Predictions of a model fitted to DFT for known or invented materials (not simulated directly).

1. β-Ga₂O₃(2̄01)/YAu interface: ML-r²SCAN interface energy -4.40 J m⁻²
2. monoclinic NaCdIn₂(PO₄)₃ (P2₁/c): ML-r²SCAN electronic dielectric constant 2.89
3. Ba₀.₅Ca₀.₅Sn₀.₅Ti₀.₅O₃/LaSc₀.₅Al₀.₅O₃ grown on Ba₀.₅Pb₀.₅Sn₀.₅Ti₀.₅O₃(001): an ML model of a dielectric-dependent hybrid + spin-orbit coupling (remark: this method failed a lab check) CBM of the second layer relative to the first layer 1.59 eV
4. tetragonal Mg₂Ru₅C₃ (P4/mbm): ML-r²SCAN plasma energy ħω_p 3.78 eV
5. amorphous Tm0.6Hf0.4O1.7 on 4H-SiC: ML-r2SCAN with hybrid band edges (remark: a learned potential made the glass; this method failed a lab check; 4f levels left out) CBM of the insulator relative to the semiconductor 0.43 eV
6. tetragonal Ag₂MgGeO₄ (I4̄), Zn atom occupying a Mg lattice site (ZnMg): ML-HSE (remark: further charges may be stable) donor level (+1/0) above E_v 0.17 eV
7. amorphous Si63Al27Zr5B5 oxynitride with 45% N: ML-r2SCAN+rVV10 (remark: a learned potential made the glass) mass per unit volume 2.96 g/cc
8. orthorhombic Nb₂Pt₃Se₈ (Pbam), W atom occupying a Nb lattice site (WNb): ML-r2SCAN with HSE06 band edges (remark: further charges may be stable) donor level (+1/0) above E_v 0.94 eV
9. YGa6 on InGaP2(110): ML-r²SCAN interface energy 0.13 J m⁻²
10. orthorhombic Cs₃SrHfRh₁₅Se₂₇ (Pnma), (101) face: ML-r²SCAN ionisation energy 3.95 eV
11. orthorhombic Ba₄Pd₃Si (Pmm2): ML-r²SCAN plasma energy ħω_p 2.20 eV
12. trigonal Bi₈O (P3̄m1): ML-r2SCAN, quasi-harmonic to first order average linear CTE at 300 K (r2SCAN) 14.6 ×10⁻⁶ K⁻¹